1. 69.5SiO2–23.5SrO–7Ta2O5 glass (mol%): ML-r2SCAN+rVV10 (remark: a learned potential made the glass) volumetric mass density 3.6 g/cm^3
2. tetragonal Cu2BeGeO4 (I-42m): ML-r2SCAN+rVV10 G 50 GPa